Estimates for ideal, clean interfaces

formula, theory, work of interfacial separation [J m⁻²]
LiH(100)/PbF4(001) stack, ML-r2SCAN+rVV10, 1.56
Cr2AlC(0001)/LaNi2(111) stack, ML-r2SCAN+rVV10, 3.04